Estimates for ideal, clean interfaces

Formula & Functional & Remark & Result \\
\hline
Nb$_3$Sn(110) on a Cr$_3$C(010) substrate & ML-predicted r2SCAN+rVV10 & - & separation work 5.4 J m-2 \\
Pnma Co2Si(100) on Pm-3m Ca3BiN(110) & ML-predicted r2SCAN+rVV10 & this method failed a lab check: work of separation & separation work 1.8 J m-2 \\
Fm-3m LiH(100) on C2/m Al2O3(100) & ML-predicted r2SCAN+rVV10 & - & separation work 1.3 J m-2 \\
LaMg(100) on a TmTl(110) substrate & ML-predicted r2SCAN+rVV10 & - & separation work 1.7 J m-2 \\
NbGe$_2$(10-10) on a PtGe$_2$(110) substrate & ML-predicted r2SCAN+rVV10 & - & separation work 2.3 J m-2 \\
Ba(110)/anatase-structured TiO$_2$(001) & ML-predicted r2SCAN+rVV10 & this method failed a lab check: a work of adhesion's change between two substrates & ideal work of separation (W$_{sep}$) 1.9 J m-2 \\
Ag(100) on a CsPbCl$_3$(110) substrate & ML-predicted r2SCAN+rVV10 & this method failed a lab check: work of separation & separation work 0.4 J m-2 \\
P63/mmc BaNiO3(10-10) on C2/m In2Ge2O7(110) & ML-predicted r2SCAN+rVV10 & - & separation work 0.5 J m-2 \\
SrNbO$_3$(101) on an Ir$_2$Si(100) substrate & ML-predicted r2SCAN+rVV10 & - & separation work 3.3 J m-2 \\
CaBr$_2$(110) on a PtO$_2$(010) substrate & ML-predicted r2SCAN+rVV10 & - & separation work 0.9 J m-2 \\
Sr(001)/VSi-terminated V$_3$Si(001) & ML-predicted r2SCAN+rVV10 & this method has passed no lab check, and failed one on pairs that react & ideal work of separation (W$_{sep}$) 1.9 J m-2 \\
Mo$_3$Ge(110) on a Re(10-11) substrate & ML-predicted r2SCAN+rVV10 & - & separation work 5.5 J m-2 \\
AuZn(111) on a ZrSe$_2$(0001) substrate & ML-predicted r2SCAN+rVV10 & this method failed a lab check: work of separation & separation work 0.7 J m-2 \\
PtTe$_2$(0001) on a NiTe$_2$(0001) substrate & ML-predicted r2SCAN+rVV10 & - & separation work 0.6 J m-2 \\
CuScS$_2$(11-20) on an YInO$_3$(10-10) substrate & ML-predicted r2SCAN+rVV10 & - & separation work 1.8 J m-2 \\
HoTl(111) on a NbPd$_3$(001) substrate & ML-predicted r2SCAN+rVV10 & - & separation work 3.3 J m-2 \\